Estimated by a model fitted to DFT

{"compound": "ferroelectric orthorhombic HfO2", "system": "Sn on Hf's site next to Sn on Hf's site", "method": "ML-HSE06", "remark": "shallow levels aren't counted", "+1/0 level, VBM-referenced [eV]": 0.39}
{"compound": "α-Al2O3", "system": "titanium in place of one aluminum atom next to interstitial nickel", "method": "estimated HSE06", "remark": "shallow levels aren't counted", "transition level above valence band (+1/0) [eV]": 4.32}
{"compound": "rutile SnO2", "system": "nearest-neighbor pair of an extra, interstitial H atom and C at a Sn site", "method": "estimated HSE06", "remark": "shallow levels aren't counted", "+2/+1 level relative to the VBM [eV]": 0.05}
{"compound": "HfZrO4", "space_group": "Pc", "system": "Be substituting for Zr and Li on the Hf sublattice side by side, an ordered alloy", "method": "estimated HSE06", "remark": "shallow levels aren't counted", "location of ε(-3/-5) above the valence band edge [eV]": 2.22}